Task: estimate the ML-HSE06 + SOC result for the InAs₀.₇₅P₀.₂₅–gallium antimonide heterointerface grown on Al₀.₃₁₂₅Ga₀.₆₈₇₅Sb(001) (remark: this method failed a lab check).
Answer: valence band discontinuity ΔE_v (positive if higher in InAs₀.₇₅P₀.₂₅) -0.59 eV

Q: What does ML-HSE06 + SOC give for the InP₀.₈₇₅Sb₀.₁₂₅–In₀.₁₂₅Al₀.₈₇₅As₀.₅₆₂₅Sb₀.₄₃₇₅ heterointerface grown on Zn₀.₁₂₅Cd₀.₈₇₅Se(001) (remark: this method failed a lab check)?
A: The valence band discontinuity ΔE_v (positive if higher in InP₀.₈₇₅Sb₀.₁₂₅) is -0.13 eV.

Q: What does ML-HSE06 + SOC give for Si0.0625Ge0.875Sn0.0625/GaAs on Ge(110) (remark: this method failed a lab check)?
A: The valence band discontinuity ΔE_v (positive if higher in Si₀.₀₆₂₅Ge₀.₈₇₅Sn₀.₀₆₂₅) is 0.68 eV.

Task: estimate the ML-HSE06 + SOC result for the AlAs₀.₂₅Sb₀.₇₅–In₀.₆₂₅Al₀.₃₇₅As heterointerface grown on GaSb(110) (remark: this method failed a lab check).
Answer: valence band discontinuity ΔE_v (positive if higher in AlAs₀.₂₅Sb₀.₇₅) 0.21 eV

Task: estimate the ML-HSE06 + SOC result for MgS0.125Se0.0625Te0.8125/Cd0.6875Mg0.3125Te on Cd0.3125Mg0.6875S0.1875Te0.8125(001) (remark: this method failed a lab check).
Answer: valence band discontinuity ΔE_v (positive if higher in MgS₀.₁₂₅Se₀.₀₆₂₅Te₀.₈₁₂₅) -0.60 eV

Q: What does ML-HSE06 + SOC give for the Al₀.₁₂₅Ga₀.₈₇₅P–Al₀.₂₅Ga₀.₇₅P heterointerface grown on GaP(110) (remark: this method failed a lab check)?
A: The valence band discontinuity ΔE_v (positive if higher in Al₀.₁₂₅Ga₀.₈₇₅P) is 0.07 eV.

Q: What does ML-HSE06 + SOC give for the In₀.₃₇₅Ga₀.₆₂₅As₀.₃₇₅Sb₀.₆₂₅–indium antimonide heterointerface grown on InP(001) (remark: this method failed a lab check)?
A: The valence band discontinuity ΔE_v (positive if higher in In₀.₃₇₅Ga₀.₆₂₅As₀.₃₇₅Sb₀.₆₂₅) is -0.48 eV.

Task: estimate the ML-HSE06 + SOC result for the Si₀.₀₉₃₇₅Ge₀.₉₀₆₂₅–Zn₀.₈₁₂₅Cd₀.₁₈₇₅S₀.₀₆₂₅Se₀.₉₃₇₅ heterointerface grown on Si₀.₇₅Ge₀.₂₅(001) (remark: this method failed a lab check).
Answer: valence band discontinuity ΔE_v (positive if higher in Si₀.₀₉₃₇₅Ge₀.₉₀₆₂₅) 1.39 eV

Task: estimate the ML-HSE06 + SOC result for the In₀.₃₇₅Al₀.₃₁₂₅Ga₀.₃₁₂₅P–ZnS₀.₃₇₅Se₀.₃₁₂₅Te₀.₃₁₂₅ heterointerface grown on GaAs(110) (remark: this method failed a lab check).
Answer: valence band discontinuity ΔE_v (positive if higher in In₀.₃₇₅Al₀.₃₁₂₅Ga₀.₃₁₂₅P) -0.02 eV

Task: estimate the ML-HSE06 + SOC result for the In₀.₃₁₂₅Al₀.₆₈₇₅As₀.₅Sb₀.₅–indium arsenide heterointerface grown on InAs(001) (remark: this method failed a lab check).
Answer: valence band discontinuity ΔE_v (positive if higher in In₀.₃₁₂₅Al₀.₆₈₇₅As₀.₅Sb₀.₅) 0.10 eV

Task: estimate the ML-HSE06 + SOC result for the GaAs₀.₃₇₅Sb₀.₆₂₅–In₀.₉₃₇₅Ga₀.₀₆₂₅P heterointerface grown on InP(001) (remark: this method failed a lab check).
Answer: valence band discontinuity ΔE_v (positive if higher in GaAs₀.₃₇₅Sb₀.₆₂₅) 0.93 eV

Task: estimate the ML-HSE06 + SOC result for the In₀.₁₂₅Ga₀.₈₇₅As₀.₆₂₅P₀.₃₇₅–AlAs₀.₉₃₇₅P₀.₀₆₂₅ heterointerface grown on GaAs(001) (remark: this method failed a lab check).
Answer: valence band discontinuity ΔE_v (positive if higher in In₀.₁₂₅Ga₀.₈₇₅As₀.₆₂₅P₀.₃₇₅) 0.47 eV